formula	symmetry	functional	remark	estimated band-gap energy [eV]
TlY3(BO3)4	Pm	ML-hybrid DFT (HSE06)	-	3.6
RbFeI3	C2/c	ML-hybrid DFT (HSE06)	-	3.0
CdZn2BeTe4	Pmc2_1	ML-G0W0 with spin-orbit coupling	-	2.5
K2Cd2O3	P2_1/c	ML-DD-r2SCANH with spin-orbit coupling	-	2.7
HgSn3Se7	R-3	ML-HSEsol	-	0.9
KScO2	R-3m	ML-hybrid DFT (HSE06)	-	5.4
TiP2MoO10	P-1	ML-hybrid DFT (HSE06)	-	3.4
BaLa2Te4	I-42d	ML-hybrid DFT (HSE06)	-	1.9
SrSnSb2	I4/mcm	ML-hybrid DFT (HSE06)	-	0.0
RbSiAsTe	P6_3mc	ML-hybrid DFT (HSE06)	-	1.5
Ba2TiSi2O8	P4bm	ML-hybrid DFT (HSE06)	-	5.9
SrEr7TiCo7C8	Im-3	ML-hybrid DFT (HSE06)	4f levels left out	0.0
PbSi2Se2	P-3m1	ML-hybrid DFT (HSE06)	-	0.1
KNiS	P2_13	ML-hybrid DFT (HSE06)	-	1.3
FrKTcF6	P-31c	ML-hybrid DFT (HSE06)	-	4.6
Rb3Mg2SnCl9	Cm	ML-hybrid DFT (HSE06)	-	4.2